# Output of a DFT surrogate for known or invented materials (not calculations)

When iron (110) bonded to Ca-terminated orthorhombic perovskite-type calcium stannate (010) is calculated with ML-r²SCAN+rVV10 (remark: this method failed a lab check), the interfacial work of separation is 1.35 J/m². We ran ML-r²SCAN+rVV10 on Bi(0001) on Hf-ended HfB2(0001) (aluminium diboride structure) (remark: this method failed a lab check) and found that its interfacial work of separation is 1.73 J/m². When W(110) on In2O3(110) (bixbyite structure) is calculated with ML-r²SCAN+rVV10 (remark: this method failed a lab check), the interfacial work of separation is 2.63 J/m². When iridium (111) bonded to rock salt-type niobium carbide (001) is calculated with ML-r²SCAN+rVV10 (remark: this method failed a lab check), the interfacial work of separation is 3.54 J/m². When zinc (0001) bonded to β-YF3-type yttrium fluoride (001) is calculated with ML-r²SCAN+rVV10 (remark: this method failed a lab check), the interfacial work of separation is 0.44 J/m². When potassium (110) bonded to ruthenium diboride-type ruthenium diboride (110) is calculated with ML-r²SCAN+rVV10 (remark: this method failed a lab check), the interfacial work of separation is 1.47 J/m². We ran ML-r²SCAN+rVV10 on CuAu(101) on Nb2O5(111) (B-type pentoxide structure) (remark: this method failed a lab check) and found that its interfacial work of separation is 0.73 J/m². We ran ML-r²SCAN+rVV10 on vanadium (110) bonded to silica (101) (α-cristobalite type) (remark: this method failed a lab check) and found that its interfacial work of separation is 0.47 J/m². When nickel (001) bonded to rock salt-type titanium carbide (001) is calculated with ML-r²SCAN+rVV10 (remark: this method failed a lab check), the interfacial work of separation is 3.61 J/m². When iron (110) bonded to anti-CdI2-type diniobium carbide (01−11) is calculated with ML-r²SCAN+rVV10 (remark: this method failed a lab check), the interfacial work of separation is 4.09 J/m². When hafnium (0001) bonded to rock salt-type zirconium carbide (001) is calculated with ML-r²SCAN+rVV10 (remark: this method failed a lab check), the interfacial work of separation is 3.22 J/m². We ran ML-r²SCAN+rVV10 on AgMg(110) on O-ended PdCoO2(0001) (delafossite structure) (remark: this method failed a lab check) and found that its interfacial work of separation is 3.22 J/m². We ran ML-r²SCAN+rVV10 on nickel (001) bonded to rock salt-type zirconium nitride (001) (remark: this method failed a lab check) and found that its interfacial work of separation is 3.31 J/m². We ran ML-r²SCAN+rVV10 on CuAu(101) on ThO2(111) (fluorite structure) (remark: this method failed a lab check) and found that its interfacial work of separation is 0.89 J/m². When NiAl(110) on Si2N2O(010) (sinoite structure) is calculated with ML-r²SCAN+rVV10 (remark: this method failed a lab check), the interfacial work of separation is 1.91 J/m². When copper (001) bonded to CuAl2-type dinickel boride (101) is calculated with ML-r²SCAN+rVV10 (remark: this method failed a lab check), the interfacial work of separation is 3.77 J/m².